Estimates, from a fitted model

Under ambient conditions, the potassium gadolinium thallium telluride K₃Gd₃Tl₂Te₇ has an ML-estimated fundamental gap of 1.3 electron volts.